formula & space group & system & functional & remark & result \\
\hline
LiMn$_3$Co$_2$Te$_2$Se$_2$ & R32 & (01-12) face & ML-r2SCAN & - & work function Φ 4.4 eV \\
Y$_8$Si$_7$O$_{25}$(SO$_3$) & Cm & (100) face & ML-r2SCAN & - & ionization potential 6.3 eV \\
Y(0001)–monolayer HfS$_2$ interface & - & - & ML-r2SCAN+rVV10 & - & W$_{ad}$ (unrelaxed) 2.6 J/m² \\
Pd(100)–monolayer PtSe$_2$ interface & - & - & ML-r2SCAN+rVV10 with HSE06 band edges & this method failed a lab check & n-type Schottky barrier height 1.1 eV \\
non-crystalline Ti–Zn–Ge (32 at.% Ti, 12 at.% Zn and 56 at.% Ge) & - & - & ML-r2SCAN & a learned potential made the glass & mass density 6.0 g cm⁻³ \\
Zn4TeSe3 & P-43m & - & ML-r2SCAN & - & ε$_∞$ 6.8 \\
V$_2$FeCoIr$_2$Al$_2$ & P-4m2 & - & ML-r2SCAN & - & bare plasma frequency ω$_{pl}$ 2.8 eV \\
KTl & P6$_3$/mmc & (11-20) face & ML-r2SCAN+rVV10 & - & work function Φ 2.6 eV \\
YHf$_2$Pt$_2$ & I4/mmm & - & ML-r2SCAN & - & enthalpy of formation -1.0 eV atom⁻¹ \\
Sr$_8$Ca$_2$CuAg$_6$Rh$_2$ & Pmm2 & (010) face & ML-r2SCAN & - & E$_{surf}$ 0.5 J/m² \\
Sb(0001) on Ca-ended CaSnO3(010) (orthorhombic perovskite structure) & - & - & ML-r2SCAN+rVV10 with HSE06 band edges & - & n-type Schottky barrier height 1.6 eV \\
Cd(0001) on Sn-ended SrSnO3(010) (orthorhombic perovskite structure) & - & - & ML-r2SCAN+rVV10 & this method failed a lab check & work of separation (WoS) 1.0 J/m² \\
CsSnSe3 & P-1 & As on Se's site & ML-r2SCAN+rVV10 with HSE06 band edges & further charges may be stable & ε(+/0) − E$_v$ 0.9 eV \\
C5H9Br3Te2 & P21/m & - & ML-r2SCAN+rVV10 & - & effective mass of holes 1.8 mₑ \\
C$_7$H$_3$Br$_2$NO & P-1 & - & ML-HSEsol & - & enthalpy of formation 0.0 eV atom⁻¹ \\
Hf$_2$Zr$_2$Al$_5$Zn$_5$Rh$_2$ & I4/mmm & neutral Rh vacancy (V$_{\mathrm{Rh}}$), Rh-rich regime & ML-r2SCAN & - & E$_{form}$ 3.1 eV \\
Cu$_2$ScTe$_3$ & C2/m & (001) face & ML-r2SCAN+rVV10 & - & work function Φ 5.5 eV \\
BaZnAsH & P3m1 & - & ML-r2SCAN & - & estimated band gap 1.5 eV \\
SrFeNi$_4$SbAs$_2$ & Cmm2 & - & ML-r2SCAN & - & modulus of rigidity (G) 40 GPa \\
LiAg$_3$TiS$_4$ & P-43m & - & ML-r2SCAN & - & average electron effective mass 2.2 mₑ \\
non-crystalline tungsten scandium oxide (Sc/(W+Sc) = 0.08) & - & - & ML-r2SCAN+rVV10 & a learned potential made the glass & formation energy per atom (E$_{form}$) -2.3 eV atom⁻¹ \\
K3Li9Al4Ge4O20 & P-1 & Sn on Ge's site & ML-r2SCAN with HSE06 band edges & further charges may be stable & ε(0/−) − E$_v$ 5.3 eV \\
non-crystalline SnAlO$_x$ (Sn:Al = 58:42) & - & - & ML-r2SCAN+rVV10 & a learned potential made the glass & mass density 5.5 g cm⁻³ \\
Er3CrS6 & Pnnm & P on Cr's site, in the growth that favours it most & ML-r2SCAN with HSE06 band edges & further charges may be stable & energy of defect formation with the Fermi level at the gap centre 0.9 eV \\